Estimates, from a fitted model

For each compound: ML-estimated band gap [eV]; ML-estimated shear modulus G [GPa]; ML-estimated bulk modulus [GPa]; ML-estimated θ_D [K]
SrSeF = 1.96, 25.3, 49.7, 270
ordered NaGaSe$_{0.5}$S$_{1.5}$ = 3.24, 13.9, 35.5, 240
HfSn3SO10 = 4.18, 37.8, 74, 340
Mn$_{0.17}$Mg$_{0.83}$TiO$_{3}$ = 2.64, 81, 169, 650
Fe$_{0.8}$Mg$_{0.2}$Sb$_{2}$O$_{4}$ = 2.03, 22.9, 52, 280
Li$_{2}$TiPbS$_{4}$ = 1.68, 22.7, 45.0, 270
Si0.75Ge0.25C = 2.87, 185, 216, 970
Ba$_{0.56}$Sr$_{0.44}$O = 4.59, 44.2, 81, 330
Ba$_{2}$Bi$_{1.11}$As$_{0.89}$Se$_{5}$ = 1.14, 20.0, 37.7, 190
Rb$_{2}$BeGa$_{2}$S$_{5}$ = 3.82, 17.0, 32.3, 250
Nb0.9Ta0.1CuO3 = 1.84, 30.1, 59, 330
Pnma Na$_{2}$KB$_{6}$BrO$_{10}$ = 5.98, 29.9, 51, 480
EuBe$_{2}$Sb$_{2}$ = 0.59, 33.9, 51, 270
Pb$_{0.9}$Bi$_{0.1}$Se = 0.15, 25.2, 52, 170
Si0.5Ge0.5P = 1.31, 27.8, 38.5, 330
Na$_{2}$Al$_{2}$SnSe$_{6}$ = 2.36, 10.1, 20.4, 180